YB12 contact on F-terminated diamond(110)
functional: ML-r2SCAN with HSE06 band edges
remark: this method failed a lab check
n-type barrier height: 0.8 eV